Formula, Theory, E_c − E_F at the interface [eV]
interface between Rh(111) and SnO2-terminated BaSnO3(001), ML-r2SCAN+rVV10 with HSE06 band edges, 0.33
Pt(111) on BN(0001) (layered boron nitride structure), ML-r2SCAN+rVV10 with HSE06 band edges, 4.15
interface between Be(0001) and CaWO4(112), ML-r2SCAN+rVV10 with HSE06 band edges, 1.37
interface between Cu3Au(111) and Y2Si2O7(110), ML-r2SCAN+rVV10 with HSE06 band edges, 2.74
interface between Ti(0001) and CaF2(111), ML-r2SCAN+rVV10 with HSE06 band edges, 2.44
interface between Cd(0001) and Li2CO3(001), ML-r2SCAN+rVV10 with HSE06 band edges, 3.38
Ag(111) on Y2Si2O7(110) (thortveitite structure), ML-r2SCAN+rVV10 with HSE06 band edges, 2.71
interface between Au(001) and Sn-terminated CaSnO3(010), ML-r2SCAN+rVV10 with HSE06 band edges, 1.85
interface between Ru(0001) and CaMoO4(001), ML-r2SCAN+rVV10 with HSE06 band edges, 0.82
interface between Al(111) and LiTaO3(10−10), ML-r2SCAN+rVV10 with HSE06 band edges, 0.71
interface between Ag(001) and MgAl2O4(001), ML-r2SCAN+rVV10 with HSE06 band edges, 3.04
interface between NiAl(110) and Sr-terminated SrSnO3(010), ML-r2SCAN+rVV10 with HSE06 band edges, 0.04
interface between CuZn(110) and α-cristobalite-structured SiO2(101), ML-r2SCAN+rVV10 with HSE06 band edges, 3.99
interface between Au(111) and MgGa2O4(001), ML-r2SCAN+rVV10 with HSE06 band edges, 2.26
interface between Nb(110) and CaMoO4(001), ML-r2SCAN+rVV10 with HSE06 band edges, 0.56
interface between RuAl(110) and ScN(001), ML-r2SCAN+rVV10 with HSE06 band edges, -0.18